Estimates, from a fitted model

Columns: ML-estimated band gap [eV]; ML-estimated highest zone-center phonon frequency [cm⁻¹]; ML-estimated volume per atom [Å³]; ML-estimated formation enthalpy [eV/atom]
Sr2.94Ba0.06In2P4, 1.4, 314, 26.6, -0.96
Sn0.85Ta0.15O2, 4.1, 824, 11.81, -2.16
P0.25Ba0.75LaAuSe3 (Cmcm), 1.8, 275, 27.1, -1.55
RbCd4Ga4.94In0.06Se12, 2.2, 276, 26.7, -0.79
Sn0.19Pb0.81S, 0.8, 183, 25.8, -0.49
CsP0.3I2.7, 1.8, 258, 46.0, -1.00
AgAlHg2S4, 1.7, 452, 23.0, -0.54
Sm2CuGe4O12, 3.4, 911, 13.47, -2.38